Estimates, from a fitted model

For each compound: ML-estimated band gap E_g [electron volts]; ML-estimated thermal conductivity λ [W/(m K)]
Cu<sub>2</sub>SnMn<sub>2</sub>Se<sub>6</sub> = 0.85 1.35
aluminum copper zinc oxide Al<sub>2</sub>Cu<sub>0.83</sub>Zn<sub>0.17</sub>O<sub>4</sub> (#227) = 2.82 7.9
K11La3Tl2Cl26 = 3.85 0.58
YTb<sub>4</sub>SbS<sub>9</sub> = 1.92 0.77
FeCa<sub>2</sub>SbO<sub>6</sub> = 2.28 4.18
In<sub>0.06</sub>Ga<sub>0.94</sub>As<sub>0.7</sub>P<sub>0.3</sub> = 1.70 8.9
SmAs₂BiO₈ = 3.70 1.94
Ag₂FePbS₄ = 0.98 1.02
CdS0.6Te0.4 = 1.65 2.75
Fe<sub>0.9</sub>Co<sub>0.1</sub>O<sub>2</sub>H<sub>2</sub> = 2.84 3.23
calcium scandium osmium oxide Ca<sub>2</sub>ScOsO<sub>6</sub> = 1.37 3.99
mercury calcium sulfide Hg<sub>0.99</sub>Ca<sub>0.01</sub>S (#216) = 0.83 1.38
ZnMo6S8 = 0.70 2.73
barium tantalum niobium oxide BaTa<sub>2</sub>Nb<sub>2</sub>O<sub>11</sub> (#8) = 3.32 1.73
P2/c FeK(WO4)2 = 2.31 2.57
Cu<sub>2</sub>GeSe<sub>2.91</sub>S<sub>0.09</sub> = 0.94 1.41